Predictions of a model fitted to DFT for real and hypothetical materials

SrTi2O6 (P-31m) was studied in ML-r2SCAN meta-GGA, where its Debye temperature from the first moment of the phonon density of states equals 668 K.
Within ML-r2SCAN meta-GGA, Rb2Ti(IO3)6 (R-3) is found to have a Debye temperature from the first moment of the phonon density of states of 628 K.
Within ML-r²SCAN+U, In₂Fe₂O₇ (Fd3̄m) is found to have a Debye temperature from the first moment of the phonon density of states of 600 K.
CuCs₂Br₂F₂ (I4/mmm) was studied in ML-r²SCAN+rVV10, where its Debye temperature from the first moment of the phonon density of states equals 260 K.
Within ML-r2SCAN meta-GGA, FeCsS₂ (I4̄2d) is found to have a Debye temperature from the first moment of the phonon density of states of 337 K.
Within ML-r²SCAN+rVV10, Zr3In6SiSe2S9 (I-42d) is found to have a Debye temperature from the first moment of the phonon density of states of 330 K.
NaCl-type KH was studied in ML-r²SCAN+rVV10, where its Debye temperature from the first moment of the phonon density of states equals 686 K.
Within ML-r2SCAN meta-GGA, AgCeF5 (C2/c) is found to have a Debye temperature from the first moment of the phonon density of states of 386 K.
Within ML-r2SCAN meta-GGA, Hf₂Zn₂Pr (I4/mmm) is found to have a Debye temperature from the first moment of the phonon density of states of 229 K.
KBiAs7BrO12 (P6/mmm) was studied in ML-r²SCAN+rVV10, where its Debye temperature from the first moment of the phonon density of states equals 616 K.
Bi₂DyO₄Br (P4/mmm) was studied in ML-r2SCAN meta-GGA, where its Debye temperature from the first moment of the phonon density of states equals 482 K.
Within ML-r2SCAN meta-GGA, SnIrSe (P2₁3) is found to have a Debye temperature from the first moment of the phonon density of states of 290 K.
Within ML-r2SCAN meta-GGA, Na₇MgH₁₄IrAu₂ (P1̄) is found to have a Debye temperature from the first moment of the phonon density of states of 1224 K.
CaSiN2 (I-42d) was studied in ML-r2SCAN meta-GGA, where its Debye temperature from the first moment of the phonon density of states equals 907 K.
Within ML-r2SCAN meta-GGA, Pb2ZnO2Cl2 (C2/m) is found to have a Debye temperature from the first moment of the phonon density of states of 369 K.
Within ML-r²SCAN+rVV10, Na₃FrH₅ (Fm3̄m) is found to have a Debye temperature from the first moment of the phonon density of states of 896 K.